All results below come from a machine-learned surrogate that estimates what the named method would give; none is a calculation or measurement. Some random noise has been added.

The estimated r2SCAN meta-GGA work of separation for a film of tin(100) on Ti-terminated Mn5Si3-type pentatitanium trisilicide (0001) with 1.3e15 atoms/cm² of F at the interface (remark: not checked against measurements) is about 0.00 J/m^2.
For a system consisting of Na on Ge's site next to interstitial W in diamond-cubic Ge (Fd-3m), the estimated HSE06 hybrid DFT binding energy (positive if they attract) (between neutral defects) is 2.56 eV.
The estimated r2SCAN meta-GGA result for the segregation energy (best interface site versus semiconductor bulk, negative values favour pile-up) of a single Ag interstitial at the junction of niobium diboride and germanium(001) (remark: an idealized interface) is -1.67 eV.
With estimated HSE06 hybrid DFT, the complex binding energy (neutral defects, energy cost of separating the pair) for a nearest-neighbor Sb_La–Se_O pair in hexagonal La2O3 is 0.1 eV.
The entry for zinc(0001) on Ti-terminated Mn5Si3-type pentatitanium trisilicide (101̄1) with 9.8e14 atoms/cm² of O trapped beneath the film (remark: this method has passed no lab check, and failed one on pairs that react) records the estimated r2SCAN+rVV10 relaxed work of separation (impurity left on the energetically preferred surface) as 0.8 J/m^2.
For the vacancy-centred SeV cluster in silicon (Si) after capturing an interstitial Ni atom, the estimated HSE06 hybrid DFT interstitial trapping energy (energy before capture minus energy after, neutral charge states throughout) is about 3.2 eV.
Applied to the Al₃Sc(111)/molybdenum disilicide-type tungsten disilicide (001) stack with 1.3e15 atoms/cm² of N between the layers (remark: this method has passed no lab check, and failed one on pairs that react), estimated r2SCAN+rVV10 gives the relaxed separation work as 2.02 J/m^2.
Density functional theory with estimated HSE06 hybrid DFT puts the E<sub>bind</sub> for neutral defects (positive if bound) for the Li<sub>B</sub>-S<sub>As</sub> associate in cubic boron arsenide (F-43m) at 2.8 eV.
At the estimated HSE06 hybrid DFT level, the binding energy (positive if they attract) (between neutral defects) for the F<sub>i</sub>-B<sub>i</sub> associate in quartz-type germanium dioxide is 5.7 eV.
Estimated HSE06 hybrid DFT | sulfur incorporated on the silicon sublattice neighboring the tantalum interstitial in zinc-blende Si0.5Ge0.5 (ordered mixed crystal) | pairing energy for neutral defects (positive means attraction) | 1.1 eV
